According to ML-r2SCAN+rVV10, RaIF in P4/nmm, No. 129 has a distance to the next valence band of 0.00 eV.
According to ML-r2SCAN+U shifted to the HSE06 gap, Mn2CoReO6 in P21/c, No. 14 has an onset of direct absorption at 1 per μm of 1.7 eV.